Estimated by a model fitted to DFT

3C-silicon carbide, diffusion of interstitial P, +3 charge state
functional: ML-r²SCAN
migration barrier: 2.48 eV

AlN (space group P63mc), vanadium migration by the interstitial mechanism, wurtzite, charge 0
functional: surrogate HSE06
migration barrier: 1.57 eV

orthorhombic hafnium oxide (space group No. 29), In atom occupying a Hf lattice site adjacent to a Fe atom occupying a Hf lattice site
functional: surrogate HSE06
remark: shallow levels aren't counted
E(2-/3-) - E_VBM: 3.57 eV

α-alumina, interstitial Be atom adjacent to an interstitial Be atom
functional: estimated HSE06
remark: shallow levels aren't counted
E(2+/0) - E_VBM: 6.24 eV

wurtzite GaN (space group P63mc), Ge on Ga's site next to Re on Ga's site
functional: ML-HSE06
remark: shallow levels aren't counted
E_CBM - E(2+/1+): 1.11 eV

ZrO2 (space group P21/c), Sb migration by the interstitial mechanism, monoclinic, charge +3
functional: surrogate r²SCAN
migration barrier: 2.41 eV

HfZrO4 (space group Pc), Be on Zr's site next to Ga on Hf's site, an ordered alloy
functional: surrogate HSE06
remark: shallow levels aren't counted
E(3-/5-) - E_VBM: 5.48 eV

monoclinic IGZO (space group No. 10), Zn-on-Ga antisite adjacent to an As atom occupying an O lattice site, ordered alloy
functional: ML-predicted HSE06
binding energy Eb for As_{O}⁵⁺ + Zn_{Ga}¹⁻ -> (As_{O}-Zn_{Ga})⁴⁺ (> 0 is attractive): 3.22 eV

diamond-cubic carbon, Mn–vacancy pair moving on the C sublattice, +2 charge state
functional: ML-r²SCAN
migration barrier: 7.64 eV

α-quartz silica, interstitial N atom adjacent to a Sn atom occupying a Si lattice site
functional: estimated HSE06
remark: shallow levels aren't counted
E(0/1-) - E_VBM: 3.64 eV

zinc-blende SiGe (space group F-43m), As on Si's site next to Pt on Si's site, an ordered alloy
functional: surrogate HSE06
binding energy Eb for EF at the VBM (> 0 is attractive): -0.06 eV

tetragonal hafnium silicate (space group No. 141), N atom occupying an O lattice site adjacent to a Mo atom occupying a Hf lattice site
functional: ML-estimated HSE06
remark: shallow levels aren't counted
E(2+/1+) - E_VBM: 1.19 eV

BN (space group F-43m), Si on B's site next to interstitial Ni
functional: ML-HSE06
remark: shallow levels aren't counted
E(0/1-) - E_VBM: 4.58 eV

bixbyite indium oxide, interstitial Be atom adjacent to a Ta atom occupying an In lattice site
functional: surrogate HSE06
binding energy Eb for Ta_{In}²⁺ + Be_{i}²⁺ + e⁻ -> (Ta_{In}-Be_{i})³⁺ (> 0 is attractive): -1 eV

zinc oxide, interstitial H atom adjacent to a Ge atom occupying a Zn lattice site
functional: surrogate HSE06
binding energy Eb for EF at the VBM (> 0 is attractive): -0.97 eV

MgO (space group Fm-3m), Re on Mg's site next to Ti on Mg's site
functional: surrogate HSE06
binding energy Eb for EF at the CBM (> 0 is attractive): 0.62 eV

2H-WS2 (space group P63/mmc), K on W's site next to Mn on W's site
functional: ML-estimated HSE06
remark: shallow levels aren't counted
E(1-/2-) - E_VBM: 0.75 eV

gallium arsenide, Cu atom occupying a Ga lattice site adjacent to a Cl atom occupying an As lattice site
functional: ML-estimated HSE06
binding energy Eb for Cl_{As}²⁺ + Cu_{Ga}²⁻ -> (Cl_{As}-Cu_{Ga})⁰ (> 0 is attractive): 1.81 eV

Si2N2O (space group Cmc21), In on Si's site next to N on O's site
functional: ML-predicted HSE06
binding energy Eb for In_{Si}⁰ + N_{O}⁰ -> (In_{Si}-N_{O})⁰ (> 0 is attractive): 0.94 eV

A-type lanthanum oxide, interstitial Fe atom adjacent to a Ta atom occupying a La lattice site
functional: ML-estimated HSE06
binding energy Eb for neutral pair from neutral constituents (> 0 is attractive): 0.87 eV

GeO2 (space group P3121), Mn migration by the interstitial mechanism, α-quartz, charge +3
functional: estimated r²SCAN
migration barrier: 0.36 eV

beta-Ga2O3 (space group C2/m), Al on Ga's site next to Mo on Ga's site
functional: ML-predicted HSE06
binding energy Eb for Al_{Ga}⁰ + Mo_{Ga}²⁺ -> (Al_{Ga}-Mo_{Ga})²⁺ (> 0 is attractive): -0.04 eV

ordered zincblende In0.5Ga0.5As, diffusion of interstitial W, +1 charge state
functional: estimated r²SCAN
migration barrier: 0.85 eV

diamond cubic Si (space group Fd-3m), F on Si's site next to Sb on Si's site
functional: estimated HSE06
binding energy Eb for F_{Si}⁰ + Sb_{Si}¹⁺ -> (F_{Si}-Sb_{Si})¹⁺ (> 0 is attractive): 1.13 eV